According to ML-DFT (r2SCAN), Mg2Mn3Au (R3m) has an α_V/3 at 300 K of 16.5 10⁻⁶/K.

At the ML-DFT (r2SCAN) level, the (001) surface of orthorhombic Lu4MgGe4 (Pnma, no. 62) shows a r²SCAN adsorption energy of F of -2.97 eV.

According to ML-DFT (r2SCAN), Ba2Au3Ga4Sn (P-4m2) has a modulus of rigidity (G) of 24.5 GPa.

According to ML-r2SCAN with HSE06 band edges, the Ge (100)/Nb3Ge interface (remark: this method failed a lab check) has an E_c − E_F at the interface of 0.53 eV.

According to an ML model of a dielectric-dependent hybrid + spin-orbit coupling, the β-Ga2O3/β-Al1.25In0.5Ga0.25O3 interface grown on β-Al1.5Ga0.5O3(−201) (remark: this method failed a lab check) has a conduction band lineup (second layer measured from the first layer) of 0.52 eV.

According to ML-DFT (r2SCAN), hexagonal BiHCl2 (P6_3/mmc, no. 194) has an electronic part of the relative permittivity at the r²SCAN level of 4.60.

At the ML-r2SCAN+rVV10 with HSE06 band edges level, ML WSe2 on a Cu (111) electrode (remark: this method failed a lab check) shows an E_c − E_F at the interface of 0.65 eV.

At the ML-r2SCAN with HSE06's shift level, non-crystalline Se0.8As0.11Ge0.09 (remark: a learned potential made the glass; this method failed a lab check) shows an estimated E_Tauc of 1.61 eV.

At the ML-DFT (r2SCAN) level, orthorhombic TiWSi (Pnma, no. 62) shows a ρ(300 K) of 33.4 μΩ·cm.

At the ML model of the study of a defect (r2SCAN+rVV10, against HSE06's band edges, with one trapped carrier's self-interaction removed) level, the hydrogen interstitial in cubic ordered In0.75Al0.25As (P-43m, no. 215) (remark: further charges may be stable) shows an E_form (mid-gap Fermi level, growth conditions favoring the defect) of 1.75 eV.

At the ML-DFT (r2SCAN) level, CrIr on amorphous HfSiO4 with 2 O/nm² between them (remark: a learned potential made the glass; this method failed a lab check) shows an effective workfunction Φ_eff of 4.91 eV.

At the ML model of the study of a defect (r2SCAN+rVV10, against HSE06's band edges, with one trapped carrier's self-interaction removed) level, gallium substituting for carbon in orthorhombic C2S2F4 (Pbca, no. 61) (remark: further charges may be stable) shows an E_form (mid-gap Fermi level, growth conditions favoring the defect) of 1.68 eV.

According to ML-r2SCAN+rVV10 with HSE06 band edges, ML MoSi2N4 on a VS2 electrode (remark: this method failed a lab check) has an E_c − E_F at the interface of 1.86 eV.

According to ML-DFT (r2SCAN), the (001) surface of tetragonal ScBi3 (I4_1/amd, no. 141) has a r²SCAN adsorption energy of H of 0.37 eV.

According to ML-r2SCAN+rVV10 with HSE06 band edges, Hf (0001) [P6_3/mmc] on top of Sb2Te3 (0001) [R-3m] (remark: this method failed a lab check) has an E_c − E_F at the interface of -0.20 eV.

At the ML-r2SCAN+rVV10 with HSE06 band edges level, a selenium-on-antimony antisite defect in monoclinic YSbSe3 (P2_1/m, no. 11) (in the growth regime where the defect forms most readily) (remark: further charges may be stable) shows a defect formation energy at mid-gap of 0.98 eV.